# Neural-network predictions for possibly hypothetical materials (not simulated directly)

With ML-r2SCAN+U, we obtain for CuPd3O4 (space group Pnnm) a maximum sphere-projected spin moment of 0.6 μ_B.

With ML-DD-r2SCANH with spin-orbit coupling, we obtain for orthorhombic Bi$_2$P$_4$Se$_{13}$ (space group C222$_1$, orthorhombic) a DD-r2SCANH minimum direct gap minus fundamental gap of 0.05 eV.

With ML-r2SCAN, we obtain for tetragonal Rb$_2$CoF$_4$ (space group P$\bar{4}$, tetragonal) a J$_s$ of 0.00 T.

With ML-r2SCAN+U, we obtain for orthorhombic Hg$_6$Mn$_5$O$_{16}$ (space group Cmce, orthorhombic) a stiffness coefficient c$_{12}$ of 103 GPa.

With ML-r2SCAN+U, we obtain for tetragonal CdMnWO$_6$ (space group P4$_2$nm, tetragonal) a vibrational contribution to the free energy at 200 K of 60 meV per atom.

Calculations on DyFe6Cu6 (space group Immm) with ML-r2SCAN yield a T$_{vis}$ of a 10 nm film of 25 %.

With ML-r2SCAN, we obtain for tetragonal Ca$_2$ZrOs$_2$ (space group I4/mmm, tetragonal) an interband contribution to ε$_2$ at 3 eV of 13.

Calculations on amorphous S61Hf39 oxide with ML-r2SCAN with HSE06's shift (remark: a learned potential made the glass; this method failed a lab check) yield a refractive index at a wavelength of 633 nm of 1.72.

Calculations on tetragonal Mn$_5$CoRu$_4$ (space group P4/mmm, tetragonal) with ML-r2SCAN yield an energy of cohesion of 4.7 eV atom⁻¹.

With ML-r2SCAN, we obtain for hexagonal Sc$_5$ZrRu$_6$ (space group P6$_3$/mcm, hexagonal) a ρλ product along the least favorable axis of 11 ×10⁻¹⁶ Ω m².

With ML-r2SCAN, we obtain for La3Mn4Al7 (space group C2/m) an interband contribution to ε$_2$ at 1.25 eV of 37.

Calculations on LaY3Er4O12 (space group Pm) with ML-HSE06 yield a double refraction of 0.05.

With ML-r2SCAN, we obtain for Sc4RuAl3 (space group Pmm2) a mean imaginary part of the interband dielectric function from 800 to 2500 nm of 37.

Calculations on YMg4Ti2InO12 (space group P-3c1) with ML-r2SCAN shifted to the HSE06 gap yield a refractive index at 589 nm (E ⊥ c) of 2.2.

Calculations on Rb2NaBiF6 (space group P1) with ML-r2SCAN shifted to the HSE06 gap + SOC yield a direct absorption onset at α = 10 μm⁻¹ of 5.8 eV.

With ML-r2SCAN+rVV10, we obtain for amorphous Ge36Sb20Nb28S16 (remark: a learned potential made the glass) an average coordination number of 6.

Calculations on ZnNiRuO4 (space group P4122) with ML-HSE06 yield an optical reflectivity at photon energies below E$_g$ of 0.16.

With ML-r2SCAN shifted to the HSE06 gap, we obtain for NiZn2TeO6 (space group C2/c) a direct absorption onset at α = 1 μm⁻¹ of 3.6 eV.

Calculations on tetragonal CrCuSiAs (space group P4/nmm, tetragonal) with ML-r2SCAN yield a spectral width of the hyperbolic regime of 0.00 eV.

With ML-PBEsol, we obtain for hexagonal Nb$_4$VC$_6$ (space group P$\bar{6}$c2, hexagonal) an unsigned degree of spin polarisation at E$_F$ of 3 %.

Calculations on tetragonal ZnSn$_2$Sb$_2$ (space group P4/mmm, tetragonal) with ML-r2SCAN+rVV10 yield a reflectance at a wavelength of 633 nm of 73 %.

Calculations on monoclinic Zn$_2$GaNbO$_6$ (space group P2$_1$/c, monoclinic) with ML-r2SCAN shifted to the HSE06 gap yield an estimated blueshift of the absorption onset from the bandgap of 0.16 eV.

With ML-r2SCAN+rVV10 and r2SCAN, we obtain for monoclinic Na$_6$Sn$_2$S$_7$ (space group C2/c, monoclinic) an I$_{IR}$ of the strongest band of 468 km/mol.

Calculations on orthorhombic BaCaPdF$_6$ (space group Aea2, orthorhombic) with ML-r2SCAN shifted to the HSE06 gap yield a V-number of 58.